The ML-estimated band gap of AlBP1.7As0.3H5NO9 equals 6.37 eV.
The ML-estimated total thermal conductivity of Cd0.59Hg0.41Te equals 1.59 W m⁻¹ K⁻¹.